# Estimates from a network trained on simulations (not first-principles results)

We ran ML-r2SCAN+rVV10 on Na2Y2Sn2Mo9O24 (R3m) and found that its bulk modulus is 93 GPa. When amorphous Ru56Hf23Si21 oxide is calculated with ML-r2SCAN+rVV10 (remark: a learned potential made the glass), the energy of formation is -2.4 eV per atom. When a dilute Ti solute in scandium (P6/mmm) is calculated with ML-r2SCAN meta-GGA, the ΔH_sol (elemental solute reference) is 0.4 eV. We ran ML-r2SCAN meta-GGA on a dilute Ir solute in elemental tantalum (Im-3m) and found that its ΔH_sol (elemental solute reference) is -1.9 eV.